Machine-learning estimates, not calculations

AlAs, diffusion of interstitial rhenium, charge state +1 | ML-r2SCAN meta-GGA | migration barrier: 1.39 eV
4H-SiC [P6_3mc], diffusion of interstitial chromium, charge state +2 | ML-estimated HSE06 hybrid DFT | migration barrier: 3.07 eV